| Compound | Space group | Theory | Remark | Result |
|---|---|---|---|---|
| Sr₁₅TeTi₁₆O₄₈ | I4mm, tetragonal | ML-DFT (r2SCAN) | - | enthalpy of formation -3.34 eV per atom |
| bilayer CuC₂Se₂O₆Cl₆ | - | ML-r2SCAN+rVV10 | this method failed a lab check | work of separation 0.190 J/m2 |